Throughout this document, values are a machine-learned model's estimates of what the named functional would produce, not calculations or measurements. Some random noise has been added.

This section concerns Ca at a site normally held by Ge paired with an extra Fe atom between lattice sites at nearest-neighbour distance in GeO2 (P42/mnm), whose pairing energy (isolated neutral defects minus neutral pair, positive if bound) in ML-estimated HSE06 is 4.7 eV.
With ML-estimated HSE06, the defect-pair binding energy for the centre in CdTe (F-43m) resulting from the capture of an interstitial Pd atom by the Cd vacancy (remark: all defects neutral) is 2.2 eV.
In ML-estimated r2SCAN, the bulk-to-interface transfer energy (dopant energy at the best interface site minus that in the semiconductor) associated with the Rh/Si(111) interface with Al at an interstitial site (remark: an idealized interface) is about -2.8 eV.
Question: For Mo(110) in contact with V-ended A15-type V3Si(001) across an interface containing H at a dose of 5.7e14 cm^-2 (remark: this method has passed no lab check, and failed one on pairs that react), what is the impurity-modified work of separation in ML-estimated r2SCAN+rVV10? Answer: about 3.92 J/m².
The ML-estimated r2SCAN value of the best-site segregation energy for an interstitial Pd atom placed at the amorphous La0.6Al0.4O1.5-on-Ge(001) interface (remark: an idealized interface; a learned potential made the glass) is -0.7 eV.
Result for Ag(111) bonded to ReB2(11-20) (rhenium diboride structure) with 9.4 atoms of B per square nanometre in between (remark: this method has passed no lab check, and failed one on pairs that react), ML-estimated r2SCAN+rVV10 level, film-substrate work of separation (including relaxation, with the impurity remaining on the surface where it is more stable): about 2.0 J/m2.
Next is the In(101)/X1 oxyorthosilicate-type La2SiO5(-101) interface with a sheet density of 4.1e14 Mg atoms per cm² (remark: this method failed a lab check: a work of adhesion's change between two substrates), where ML-estimated r2SCAN+rVV10 puts the film-substrate work of separation (including relaxation, with the impurity remaining on the surface where it is more stable) at 1.2 J/m2.
Density functional theory with ML-estimated r2SCAN puts the segregation energy per dopant atom for an extra Pd atom between lattice sites at the boundary between SiGe(110) and a film of Zn (remark: an idealized interface) at -2.0 eV.
With ML-estimated HSE06, the pair binding energy (energy of the isolated neutral defects minus that of the neutral pair) for Pt at an interstitial site and substitutional Br on the As site on neighbouring sites in zinc-blende GaAs is about 1.1 eV.
We report the ML-estimated r2SCAN interface segregation energy for an interstitial Pt atom at the plane of contact between In and SiGe(001) (remark: an idealized interface) as -2.02 eV.
The ML-estimated r2SCAN prediction for the interface segregation energy (referenced to the dopant inside the semiconductor, negative if the best interface site attracts it) of interstitial Cl at an interface site in the Ti2Pd/SiGe(001) stack (remark: an idealized interface) is -2.8 eV.
